Estimates, from a fitted model

Columns: ML-estimated energy gap [eV]; ML-estimated melting point [K]
Si3Ru1.96Os0.04, 0.72 1857
Lu1.84O5TiY0.16, 3.95 2301
MgZr3Ga4As4S7, 1.33 1397
SrBiO2F, 3.44 1396
Sr2TlSbO6, 2.76 1853
Li1.14Cu0.86ZnSnS4, 1.94 1199
CsTi0.3W1.7O6, 3.31 1305
As3S, 1.38 674
Sr0.1Zn0.9Se, 2.57 1558
As0.2Bi3.8BrCl3O4, 2.98 905
H3O5Li0.8Cs0.2S, 7.50 563
SrGa2GeSe6, 2.31 1126
K2PdSn3Se8, 1.45 841
Tl2Zn3Se4, 1.97 1127
Cs2TePd3O6, 1.71 1124
AsBr1.99I0.01La3S5, 2.85 1352